Predictions of a model fitted to DFT for possibly hypothetical materials (not simulated directly)

* LaTbO4 in No. 7: ML-r²SCAN (remark: without LO-TO splitting) highest zone-center phonon frequency 867 cm⁻¹
* Mn2HfTe4 in No. 12: ML-r2SCAN+rVV10 (remark: without LO-TO splitting) highest zone-center phonon frequency 197 cm⁻¹
* RbAmP4O12 in No. 15: ML-r²SCAN (remark: without LO-TO splitting) highest zone-center phonon frequency 1314 cm⁻¹
* CaNiNpS3 in Cmcm: ML-r²SCAN (remark: without LO-TO splitting) highest zone-center phonon frequency 326 cm⁻¹
* LiGaAl2O5 in No. 46: ML-r²SCAN (remark: without LO-TO splitting) highest zone-center phonon frequency 863 cm⁻¹
* Y2Sc3In5P10 in P21/c: ML-r²SCAN (remark: without LO-TO splitting) highest zone-center phonon frequency 360 cm⁻¹
* ZrSbO4 in No. 36: ML-r²SCAN (remark: without LO-TO splitting) highest zone-center phonon frequency 792 cm⁻¹
* YSi2 in Pm-3m: ML-r²SCAN (remark: without LO-TO splitting) highest zone-center phonon frequency 346 cm⁻¹
* Ba2Fe(OH)6 in No. 14: ML-r2SCAN+U (remark: without LO-TO splitting) highest zone-center phonon frequency 3695 cm⁻¹
* BiB3S6 in No. 1: ML-r²SCAN (remark: without LO-TO splitting) highest zone-center phonon frequency 835 cm⁻¹
* Ga2Fe3Au5F30 in No. 115: ML-r2SCAN+U+rVV10 (remark: without LO-TO splitting) highest zone-center phonon frequency 690 cm⁻¹
* Na3Ge3TaSi2O14 in No. 150: ML-r2SCAN0 (remark: without LO-TO splitting) highest zone-center phonon frequency 1100 cm⁻¹